## NaRbAsH [P3m1]
ML-HSE06 results
estimated electronic band gap E$_g$ with SOC included: 1.49 eV